Estimated by a model fitted to DFT

Vacancy-mediated S_O (V_O partner) carrying total charge 0 in bixbyite Y2O3 was studied in ML-r2SCAN, where its hopping barrier for long-range diffusion equals 2.76 eV.